crystal & symmetry & case & theory & remark & result \\
\hline
DyKO2 & R-3m, no. 166 & neutral O-site vacancy, O-rich & ML-r²SCAN & - & E_form 7.2 eV \\
a-Al21.9Zn15.8Mg3.5Ga2.6O56.1 & - & - & ML-r2SCAN+rVV10 & a learned potential made the glass & Young's modulus E 118 GPa \\
KSbBr2Cl4 & C2/m, no. 12 & - & ML-r2SCAN+rVV10 & - & electron band mass 1.0 mₑ \\
C14H14N2O2S2 & P-1, no. 2 & - & ML-HSE06 & - & predicted energy band gap 3.7 eV \\
KLiBaZnF6 & F-43m, no. 216 & - & ML-HSE06 & - & predicted energy band gap 8.2 eV \\
Al0.8Si0.2O1.37N0.15–GaAs interface & - & - & ML-r2SCAN with hybrid band edges & a learned potential made the glass; this method failed a lab check & conduction band offset (barrier for electrons) 2.4 eV \\
CaSiO3–4H-SiC interface & - & - & ML-r2SCAN with hybrid band edges & a learned potential made the glass; this method failed a lab check & conduction band offset (barrier for electrons) 1.5 eV \\
P6/mmm SrPd5(10-10) on I4/mmm La2O2Te(101), fit 3 & - & - & ML-r2SCAN+rVV10 with HSE06 band edges & this method failed a lab check & n-SBH 1.9 eV \\
BiTa8Nb7O40 & Cm, no. 8 & - & ML-HSE06 & - & predicted energy band gap 3.3 eV \\
Li2CuF4 & P4_122, no. 91 & - & ML-r2SCAN+U, with HSE06's ε∞ & - & total (electronic + ionic) dielectric constant 6.4 \\
NiMnCrIr & F-43m & - & ML-r²SCAN & - & free-carrier plasma frequency 3.9 eV \\
Lu2W3O12 (lutetium tungstate) & Ia-3d, no. 230 & - & ML-r²SCAN & - & m_h* 10 mₑ \\
amorphous SiO2/HfO2 with an oxide layer of 50% Ge and 50% Ce & - & - & ML-r²SCAN & a learned potential made the glass; this method failed a lab check; the HfO2 is largely crystalline & ΔVt -0.40 V \\
CaAgScTe3 & P21/m & - & ML-r2SCAN+rVV10 & - & electron band mass 0.5 mₑ \\
Y2Nb2C3 & C2/m, no. 12 & - & ML-r²SCAN & - & free-carrier plasma frequency 3.1 eV \\
RbYSc4Zr2N8 & P-1, no. 2 & - & ML-r2SCAN, quasi-harmonic to first order & - & direction-averaged linear expansion coefficient α_L(300 K) computed with the r2SCAN functional 9 ppm/°C \\